Estimates, from a fitted model

ML-estimated electrical resistivity [μΩ cm]
Sr3Rh4O13 230
NbC2 49
DyAl4Pd6 31
NiInS 62
La3ZnNi5As7 120
Sc2Bi 130
VCoBi0.03Sb0.97 200
Bi2Os2O7 440
CeIrZn 110
Ta7Fe3O8 170
FeRh6Si3 120
AsHfPd2 180
ErPt3Si 90
Tb4Ni3Rh3 54
Zr2GeC 38
Pt2.94Pd0.06Te4 30